Surrogate-model predictions

Task: estimate the ML-predicted HSE06 result for the Hf vacancy with the Hf vacancy as its nearest neighbour in monoclinic HfO2 (P21/c) (remark: shallow levels aren't counted).
Answer: ε(-2/-3) referenced to the valence band edge 2.19 eV